Compound; Symmetry; Case; Functional; Energy of occupied surface states above the valence band maximum [eV]
Bi6Se2O15(110) surface; Ccc2, #37; -; ML-r2SCAN meta-GGA; 0.231
Y3PdO6(010) surface; P-1, #2; -; ML-r2SCAN meta-GGA; 0.198
Ag2LuLaO4(100) surface; P1, #1; -; ML-r2SCAN meta-GGA; 0.190
ZrSnSiO6(10-12) surface; P-31c, #163; -; ML-r2SCAN meta-GGA; 0.59
NaUO2(CO3); Pmn21; (010) surface; ML-r2SCAN meta-GGA; 0.335
Cd2BaO3(121) surface; Imm2, #44; -; ML-r2SCAN meta-GGA; 0.198
Sr8Sb4H2O(101) surface; I4/mmm, #139; -; ML-r2SCAN+rVV10; 0.182
Sc2YRuO6; P21/c; (10-1) surface; ML-r2SCAN meta-GGA; 0.132
Y4Zr3O12; P-1; (1-20) surface; ML-r2SCAN meta-GGA; 0.424
Sr2MgTeO6; Pmmn; (013) surface; ML-r2SCAN+U; 0.501
magnesium indium telluride (MgIn2Te4); I-4, #82; (100) surface plane; ML-r2SCAN+rVV10; 0.374
rubidium tetrathioarsenate (Rb3AsS4); Pnma, #62; (010) surface plane; ML-r2SCAN meta-GGA; 0.188
KTl4In5Se10(001) surface; I4/mcm, #140; -; ML-r2SCAN+rVV10; 0.128
CsSc(SO4)2(10-2) surface; P21/c, #14; -; ML-r2SCAN meta-GGA; 0.424
antifluorite sodium oxide(110) surface; -; -; ML-r2SCAN+rVV10; 0.355
LaAgTeF(101) surface; P4/nmm, #129; -; ML-r2SCAN meta-GGA; 0.283
Pb2V3O9; Cc; (041) surface; ML-r2SCAN meta-GGA; 0.315
gallium fluoride (GaF3); Cmcm, #63; (021) surface plane; ML-r2SCAN meta-GGA; 2.09
Ba4Sc4SnO12(100) surface; P-421c, #114; -; ML-r2SCAN+rVV10; 0.327
AlCo2BP2O10; P-1; (100) surface; ML-r2SCAN+U; 0.482
Rb2TiO4(100) surface; Pnma, #62; -; ML-r2SCAN meta-GGA; 0.240
Mg2V3O8(110) surface; C2/m, #12; -; ML-r2SCAN+U; 0.408
ZnMgCo2F8(10-3) surface; P2/m, #10; -; ML-r2SCAN+U; 0.363
CaLa2TiO6(111) surface; P21/c, #14; -; ML-r2SCAN meta-GGA; 0.272